All values below are estimates from a machine-learned model of what the named method would give, not calculations or measurements. Some random noise has been added.

If estimated r2SCAN is used for Be on the Ge sublattice at the interface of Ge(111) with an overlayer of Tl (remark: an idealized interface), the resulting best-site segregation energy (interface minus semiconductor interior) is -0.32 eV.
Note on the B_Ge substitutional defect at the boundary between Ge(111) and a film of Na (remark: an idealized interface): segregation energy (negative when the best interface site is more stable than a site inside the semiconductor) with estimated r2SCAN is about -0.09 eV.
Applied to the Ga/Ge(001) heterointerface hosting Te at a site normally held by Ge (remark: an idealized interface), estimated r2SCAN gives the segregation energy per atom (most stable interface position minus a position inside the semiconductor) as -2.56 eV.
With estimated r2SCAN, the interfacial segregation energy (energy at the preferred interface site, taking the semiconductor interior as zero) for Al substituting for Si at the PdTe2/SiGe(110) interface (remark: an idealized interface) is about -1.2 eV.
The estimated r2SCAN value of the best-site segregation energy for Fe at an interstitial site where HfMo2 (relaxed from COD 1522747) meets Si(001) (remark: an idealized interface) is -2.02 eV.
The estimated r2SCAN value of the segregation energy per dopant atom for the B_i defect at an interface site in the W/Si(111) stack (remark: an idealized interface) is -4.7 eV.
As for the Be_Si substitutional defect at the buried interface of TaSn2-covered Si(001) (remark: an idealized interface), the interfacial dopant segregation energy with estimated r2SCAN comes out at -1.8 eV.
The short answer is that the estimated r2SCAN interface segregation energy (lowest-energy interface site minus semiconductor bulk site) for Y on Si(110) with O at an interstitial site at the interface (remark: an idealized interface) is -3.56 eV.
For interstitial Ag at the interface that Si(001) forms with BaSi (remark: an idealized interface), estimated r2SCAN gives the segregation energy (dopant energy at the best interface site minus that inside the semiconductor) as about -2.4 eV.
Evaluating the interfacial segregation energy (energy at the preferred interface site, taking the semiconductor interior as zero) for a single Ni interstitial in the interfacial region of ScNiGa2/Si(001) (remark: an idealized interface) with estimated r2SCAN gives -1.8 eV.
With estimated r2SCAN, the segregation energy (best interface site versus semiconductor bulk, negative values favour pile-up) for substitutional N at the boundary between SiGe(110) and a film of Pb (fcc) (remark: an idealized interface) is -1.9 eV.
For an interface between Cu and Si(110) containing Pd at an interstitial site (remark: an idealized interface), estimated r2SCAN gives the dopant segregation energy (positive if the dopant prefers the semiconductor interior to every interface site) as -1.29 eV.
The segregation energy per atom (most stable interface position minus a position inside the semiconductor) obtained with estimated r2SCAN for an interface between Ti and Si(001) containing a single N atom replacing Si (remark: an idealized interface) is about -3.4 eV.
The short answer is that the estimated r2SCAN interfacial segregation energy for the Zn_i defect at the amorphous Ga0.9Al0.1O1.5/Si(001) interface (remark: an idealized interface; a learned potential made the glass) is about -1.6 eV.
Estimated segregation energy (final minus initial energy as the dopant leaves the semiconductor interior for the best interface site) for the Mg_Ge substitutional defect placed at the amorphous La2O3-on-Ge(001) interface (remark: an idealized interface; a learned potential made the glass) (estimated r2SCAN): -2.8 eV.
In the case of P on the Si sublattice sitting between the IrSi film and the Si(110) surface (remark: an idealized interface), the segregation energy per dopant atom from estimated r2SCAN is -0.96 eV.
The predicted segregation energy (minimum dopant energy over interface sites minus its energy within the semiconductor) for the W_i defect at the boundary between Si(110) and a film of Au2Ga (remark: an idealized interface), using estimated r2SCAN, is -1.6 eV.
For reference, the estimated r2SCAN bulk-to-interface segregation energy for a single Be atom replacing Si at the boundary between Si(001) and a film of Bi (remark: an idealized interface) is -1.49 eV.
